Estimates, from a fitted model

Columns: ML-estimated elastic constant c13 [GPa]; ML-estimated melting temperature T_m [K]; ML-estimated average volume per atom [Å³]; ML-estimated heat of formation [eV atom⁻¹]
CeSn5Ir, 53, 1387, 24.2, -0.53
ZrGe0.4Hf0.6O4, 124, 2104, 10.98, -3.45
P5Si3, 54, 1248, 16.25, -0.24
Ba2BInS4, 25.7, 1263, 25.9, -1.48
ZrF3 (zirconium(III) fluoride), 17.5, 1153, 16.37, -3.64
Ba0.94Zn0.06ClF, 33.9, 1222, 23.1, -3.57
Al0.4In0.6N, 104, 1931, 13.14, -0.68
P63/mmc Er0.92Ho0.08, 23.7, 1662, 30.5, -0.10
GeO (germanous oxide), 10.7, 1023, 15.04, -1.41
Ga2Pd3O9, 118, 1385, 10.84, -1.03
ScPt2, 134, 2149, 16.64, -1.01
BN0.96O0.04, 60, 1845, 8.11, -1.37
VCoO4, 76, 1453, 11.34, -1.88
F2, 2.73, 78.0, 15.15, -0.22
NiB2, 174, 1679, 7.75, -0.15
SnSiO4, 98, 1794, 11.61, -2.50